Surrogate-model predictions for possibly hypothetical materials.

Crystal  Space group  System  Theory  Result
Ba2Mg4GeSi3  P-4m2  (110) surface  ML-RPBE  adsorption energy of N by RPBE -0.41 eV
tetragonal Pd2Co3(001) surface  P4/nmm, no. 129  -  ML-DFT-r2SCAN  surface energy 1.55 J/m2